Crystal	Space group	System	Functional	Remark	Result
Ruddlesden-Popper SrGd₂Al₂O₇	-	-	ML-r2SCAN shifted to the HSE06 gap	-	photovoltaic efficiency limit of a 0.5 μm film from direct optical transitions 0 %
LaSrNi₂Zn₂	P3̄m1	-	ML-r²SCAN	-	universal elastic anisotropy index 0.7
La₂₄Si₄Sb₇PSe₁₂	C2/m	-	ML-r2SCAN+rVV10	-	unscreened plasma energy (minimum over polarisation directions) 2.8 eV
SiRu	Pm-3m	-	ML-r²SCAN	-	phonon free energy Fph(298 K) 15 meV per atom
Ca₃AsCl₃	Pm3̄m	C dopant on an As site	ML-HSE	further charges may be stable	charge-state transition level (0/-1) under the CBM 1.6 eV
C₁₈H₁₂N₂O₄Mg	P1̄	-	ML-r2SCAN+rVV10	-	bulk modulus 17 GPa
Ac2GaAt2	R-3m	-	ML-r2SCAN+SOC	-	spin-splitting parameter α of the conduction band 0.000 eV Å
Re₂Si₂Pd₅Rh₁₀Au₄	I4/mmm	-	ML-r²SCAN	-	bulk modulus 221 GPa